In place of calculations or measurements, all entries below give a machine-learned model's estimate of what the named method would yield. Some random noise has been added.

The table lists the ML-r2SCAN+rVV10 relaxed film-substrate work of separation for Ru(0001) on Pd-terminated PdCoO$_{2}$(0001) with oxygen at 0.29 monolayer coverage where the two meet (remark: this method has passed no lab check, and failed one on pairs that react) as 3.6 J m⁻².
ML-DFT-r2SCAN | the Ru(0001)/β-silicon nitride-structured Si$_{3}$N$_{4}$(10$\bar{1}$0) junction incorporating 2/3 ML of oxygen (remark: not checked against measurements) | relaxed work of separation (cost per unit area of detaching the film, with the impurity on the more favourable face) | 1.3 J m⁻²
ML-DFT-r2SCAN bulk-to-interface transfer energy (dopant energy at the best interface site minus that in the semiconductor) for amorphous SiO$_{2}$ on Ge(100) with silicon on the Ge sublattice at the interface (remark: an idealized interface; a learned potential made the glass): -1.72 eV.
Note on palladium at an interstitial site at an interface site in the TiSi/Ge(110) stack (remark: an idealized interface): dopant segregation energy (positive if the dopant prefers the semiconductor interior to every interface site) with ML-DFT-r2SCAN is -1.9 eV.
Checked the ML-DFT-HSE06 binding energy (neutral pair from neutral constituents, isolated defects minus complex) for the Sr_{Sn}–Naᵢ center in α-SnO and got 1.0 eV.
For the lithium interstitial at the buried interface of FeGe-covered Ge(110) (remark: an idealized interface), the segregation energy (minimum dopant energy over interface sites minus its energy within the semiconductor) at the ML-DFT-r2SCAN level of theory is -1.15 eV.
For the NiAl(110)/Mo$_{5}$Si$_{3}$(101) boundary decorated with sulfur at 9.6 atoms per nm² (remark: this method has passed no lab check, and failed one on pairs that react), ML-r2SCAN+rVV10 gives the relaxed work of separation (impurity left on the energetically preferred surface) as 1.6 J m⁻².
For antimony at a site normally held by Ge placed at the Y$_{3}$Si$_{5}$-on-Ge(111) interface (remark: an idealized interface), we find the ML-DFT-r2SCAN segregation energy (dopant energy at the best interface site minus that inside the semiconductor) to be -0.93 eV.
The ML-DFT-r2SCAN value of the interface segregation energy (lowest-energy interface site minus semiconductor bulk site) for silver at an interstitial site at the junction of La$_{5}$Si$_{3}$ and SiGe(100) (remark: an idealized interface) is -2.7 eV.
With the ML-DFT-r2SCAN functional, the interface segregation energy (referenced to the dopant inside the semiconductor, negative if the best interface site attracts it) for a single carbon interstitial at an interface site in the Sc/Ge(110) stack (remark: an idealized interface) works out to about -4.3 eV.
Next is the Sn(100)/LaOBr(001) boundary decorated with 2.9 atoms of chlorine per square nanometre (remark: not checked against measurements), where ML-DFT-r2SCAN puts the relaxed separation work (lower of the values for leaving the impurity on the film or on the substrate) at 0.0 J m⁻².
